Estimates from a network trained on simulations for known or invented materials (not simulated directly)

Within ML-r2SCAN with hybrid band edges, the Ta0.6B0.4O1.8/monolayer MoTe2 interface (remark: a learned potential made the glass; this method failed a lab check) is found to have a band offset CBM(insulator) − CBM(semiconductor) of 0.72 eV.
the Nb0.8Ca0.2O2.2/monolayer MoS2 interface was studied in ML-r2SCAN with hybrid band edges (remark: a learned potential made the glass; this method failed a lab check), where its band offset CBM(insulator) − CBM(semiconductor) equals 0.88 eV.